Surrogate-model predictions

crystal; symmetry; case; functional; migration barrier [eV]
Al2O3 (aluminum oxide); R-3c, rhombohedral; interstitial Ga diffusion, corundum, -1 charge state; estimated r²SCAN; 1.58
SiC (silicon carbide); P63mc, hexagonal; interstitial Mn diffusion, 4H, neutral; estimated r²SCAN; 2.29